Calculated results with some random noise added

Task: estimate the approximate HSE06 result for the N-Ta pair (N_O–Ta_Hf) in m-hafnium oxide.
Answer: pairing energy (> 0 is attractive) for (N_O–Ta_Hf)^2- formed from N_O^- + Ta_Hf^- -0.13 eV

Q: What does approximate HSE06 give for the H-O pair (H_i–O_i) in alpha-alumina in R-3c, #167 (remark: the host may rearrange around H_i–O_i(+3); the host may rearrange around O_i(+2))?
A: The pairing energy (> 0 is attractive) for (H_i–O_i)^3+ formed from H_i^+ + O_i^2+ is -0.15 eV.

Q: What does approximate HSE06 give for the P-O pair (P_Si–O_i) in 4H-silicon carbide?
A: The pairing energy (> 0 is attractive) for (P_Si–O_i)^- formed from P_Si^+ + O_i^2- is 0.63 eV.